Values estimated by a neural network for materials that may not exist (not calculations).

With ML-DFT-r2SCAN, we obtain for Tl2Sc2Te3O (R-3m) an estimated band gap of 0.18 eV.
With ML-DFT-r2SCAN, we obtain for Si2CN2F2 (P3, No. 143) an estimated band gap of 3.86 eV.
With ML-DFT-r2SCAN, we obtain for La4Pd2C5 (Pmmm) an estimated band gap of 0.00 eV.
With ML-DFT-r2SCAN, we obtain for FeAl4Ga5 (P4/mmm) an estimated band gap of 0.00 eV.